# Properties predicted by machine learning for possibly hypothetical materials (not first-principles results)

Formula	Symmetry	Method	Remark	Result
largely disordered AlCu on amorphous Al2O3 with 7 O/nm² between them	-	ML-r2SCAN	a learned potential made the glass; this method failed a lab check	effective work function 3.99 eV
Sr2InO4	I4/mmm	ML-r2SCAN+rVV10	-	shear modulus 48.9 GPa